Neural-network predictions (not calculations)

[ML-r²SCAN+D4] HoCdO2Cl in P21/m, (100) surface (remark: 4f levels left out): IP = 7.3 eV
[ML-r²SCAN] AgAl5Te8 (010) in C2: IP = 5.4 eV
[ML-r²SCAN] Pb4Mn2VAsO13 (010) in Pmn21: IP = 6.3 eV
[ML-r²SCAN+rVV10] CuPdBeGaS4 (100) in P2221: IP = 5.5 eV
[ML-r²SCAN] Ba2Sc2O5 (111) in Cmce: IP = 4.3 eV
[ML-r²SCAN] KYZr2Te6 (11-21) in P-31m: IP = 5.1 eV
[ML-r²SCAN] Ag2B2Se3S (001) in C2: IP = 5.5 eV
[ML-r²SCAN] GeSi7 in R3m, (11-20) surface: IP = 5.1 eV
[ML-r²SCAN+rVV10] NaBiSe2 (100) in Fd-3m: IP = 5.1 eV
[ML-r²SCAN+rVV10] TmSc(BO3)2 (01-12) in R-3 (remark: 4f levels left out): IP = 7.7 eV
[ML-r²SCAN] Li2HgHfF8 (110) in I-4: IP = 8.8 eV
[ML-r²SCAN] BaMg2Al2N4 (021) in Cm: IP = 2.8 eV